Approximate values from a learned model for known or invented materials (not simulated directly)

Calculations on hexagonal ZnNb4Mn4Ti4Si3 (space group No. 186) with ML-r²SCAN yield a bandwidth of hyperbolic dispersion of 0.000 eV.

Calculations on tetragonal Br2GeS (space group No. 122) with ML-r2SCAN+rVV10 and r2SCAN yield a highest infrared-active longitudinal optical mode frequency of 419 1/cm.